{"compound": "YIF8", "space_group": "P1, No. 1", "method": "ML-r²SCAN", "average LTC at room temperature excluding isotope scattering, from r2SCAN Boltzmann transport calculations [W/m-K]": 0.78}
{"compound": "amorphous Ge oxynitride with 39% N", "method": "ML-r²SCAN+rVV10", "remark": "a learned potential made the glass", "density [g/cm^3]": 4.40}
{"compound": "Sn", "space_group": "I4_1/amd, No. 141", "system": "dilute solid solution of magnesium", "method": "ML-r²SCAN", "solution enthalpy referenced to the pure solute element [eV]": 0.01}
{"compound": "Ag2SiSe3", "space_group": "Imm2, No. 44", "system": "N at the Se position", "method": "ML-HSE", "remark": "further charges may be stable", "trap level E_t − E_v (1-/0) [eV]": 0.09}